{"compound": "La3In3Co2O12", "space_group": "Pm", "method": "ML-hybrid DFT (HSE06)", "predicted band gap [eV]": 3.2}
{"compound": "Ga24Ge22Si18S36 glass", "method": "ML-r2SCAN+D3", "remark": "a learned potential made the glass", "formation energy [eV per atom]": -0.3}